* Sc<sub>2</sub>TiCN<sub>2</sub> (space group I4/mmm), (101) slab: ML-DFT-r2SCAN E<sub>vac</sub> − E<sub>F</sub> 3.11 eV
* Ag3SnAl (space group P-1), (11-1) surface: ML-DFT-r2SCAN E<sub>vac</sub> − E<sub>F</sub> 4.36 eV
* Hf<sub>15</sub>Ti<sub>4</sub>Zn<sub>2</sub>P<sub>4</sub>C<sub>18</sub> (space group P4/mmm), (112) slab: ML-r2SCAN+rVV10 E<sub>vac</sub> − E<sub>F</sub> 3.87 eV
* W7Ir (space group I4/m), (103) surface: ML-DFT-r2SCAN E<sub>vac</sub> − E<sub>F</sub> 4.42 eV